Machine-learning estimates, not calculations

Formula & Space group & System & Theory & Result \\
\hline
low quartz (SiO$_2$) & - & substitutional N impurity at the O site complexed with a substitutional Al impurity at the Si site & surrogate HSE06 hybrid DFT & pair binding energy (positive if bound) for (Al$_{Si}$-N$_{O}$)′′ from Al$_{Si}$′ + N$_{O}$′ -1.78 eV \\
InP & - & substitutional Ni impurity at the In site complexed with a substitutional La impurity at the In site & ML-predicted HSE06 hybrid DFT & pair binding energy (positive if bound) for Fermi energy at the valence band edge 0.18 eV \\
rutile TiO$_2$ & #136 & Cr interstitial complexed with a substitutional P impurity at the O site & ML-estimated HSE06 hybrid DFT & pair binding energy (positive if bound) for (P$_{O}$-Cr$_{i}$)$^{••••••••}$ from P$_{O}^{•••••}$ + Cr$_{i}^{•••}$ -0.67 eV \\
Al$_2$O$_3$ & #12 & O-vacancy-assisted migration of O-site Se, θ-phase, charge state +2 & surrogate r2SCAN meta-GGA & migration barrier 2.66 eV \\
ZnTe & - & Zn-vacancy-assisted migration of Zn-site Lu, charge state -1 & ML-HSE06 hybrid DFT & migration barrier 1.49 eV \\
GaSb & - & S$_{i}$ diffusion, charge state -2 & ML-predicted HSE06 hybrid DFT & migration barrier 1.25 eV \\
SiGe & #216 & Bi$_{i}$ diffusion, ordered zinc-blende, charge state +1 & ML-predicted r2SCAN meta-GGA & migration barrier 1.45 eV \\
AlAs & - & substitutional F impurity at the As site complexed with a substitutional Be impurity at the Al site & surrogate HSE06 hybrid DFT & pair binding energy (positive if bound) for Fermi energy at the valence band edge 1.26 eV \\